crystal  functional  remark  electron Schottky barrier [eV]
NbCr2 on InAs(001)  ML-r2SCAN with HSE06 band edges  this method failed a lab check  -0.35
film of ScNi2Ga on AlGaSb2 (110)  ML-r2SCAN with HSE06 band edges  this method failed a lab check  0.22
film of ScB12 on CdTe (110)  ML-r2SCAN with HSE06 band edges  this method failed a lab check  0.01
film of CaBi2 on Si (100)  ML-r2SCAN with HSE06 band edges  this method failed a lab check  0.33
film of Ti2Ga on InGaP2 (001)  ML-r2SCAN with HSE06 band edges  this method failed a lab check  0.74
film of Lu3Si5 on AlP (001)  ML-r2SCAN with HSE06 band edges  this method failed a lab check  0.29
film of TaB2 on GaN (000-1)  ML-r2SCAN with HSE06 band edges  this method failed a lab check  0.92
film of YGa on SiGe (100)  ML-r2SCAN with HSE06 band edges  this method failed a lab check  0.40
Ni3Al on GaN(10-10)  ML-r2SCAN with HSE06 band edges  this method failed a lab check  1.24
ZrIr2 on Si(111), with segregated Al  ML-r2SCAN with HSE06 band edges  this method failed a lab check  0.58
film of ZrVSi on diamond (111)  ML-r2SCAN with HSE06 band edges  this method failed a lab check  4.06
film of Zr2Si on InP (100)  ML-r2SCAN with HSE06 band edges  this method failed a lab check  0.35
film of NbC on AlN (0001)  ML-r2SCAN with HSE06 band edges  this method failed a lab check  2.12
film of Nb3Se4 on AlGaAs2 (110)  ML-r2SCAN with HSE06 band edges  this method failed a lab check  1.03
AuIn2 on GaAs(110)  ML-r2SCAN with HSE06 band edges  this method failed a lab check  0.81
film of LaB6 on α-Ga2O3 (0001)  ML-r2SCAN with HSE06 band edges  this method failed a lab check  0.25